ML-r2SCAN+rVV10 gives AlGe₂Bi (space group Pmmn, #59) a stiffness coefficient c11 of 122 GPa.